ThTe2I2 in C2/m, no. 12; ML-DFT-r2SCAN; conduction-band effective mass: 0.73 mₑ
Mn2Co2MoF17 in P6_3, no. 173; ML-r2SCAN+U+rVV10; conduction-band effective mass: 11.4 mₑ
K3Na3Sc4In2O12 in C2/m, no. 12; ML-DFT-r2SCAN; conduction-band effective mass: 0.62 mₑ
Mo31O45(TeO3) in R3; ML-r2SCAN+U; conduction-band effective mass: 10.5 mₑ